Crystal  Space group  Case  Functional  Remark  Result
Ti2SiN4  No. 111  V_N  ML-HSE06 hybrid DFT  further charges may be stable  (0/+1) charge transition level above the VBM 1.84 eV
Cu(001) on VN(001) (rock salt structure)  -  -  ML-r²SCAN+rVV10  this method failed a lab check  interface separation energy 1.88 J/m^2
C14H18Br2N2O2  No. 14  -  ML-r²SCAN+rVV10  -  electron band mass 5.3 m_e
ScCu2Ga on InGaP2(001)  -  -  ML-r2SCAN meta-GGA  -  interface energy per unit area -0.22 J/m^2
amorphous In-Si-Sn-O (cation ratio In:Si:Sn = 79:13:8)  -  -  ML-r²SCAN+rVV10  a learned potential made the glass  Young's modulus 104 GPa
VCoRuAl  No. 216  -  ML-r2SCAN meta-GGA  -  plasma energy ħω_p 2.72 eV
(20-1) Ca3Cu2In3 surface  No. 12  -  ML-RPBE  -  E_ads(C) from RPBE 3.22 eV
amorphous S-Sb-Ge-Ga (30 at.% Sb, 21 at.% Ge and 7 at.% Ga, balance S)  -  -  ML-r²SCAN+D3  a learned potential made the glass  predicted band gap excluding tail states 1.35 eV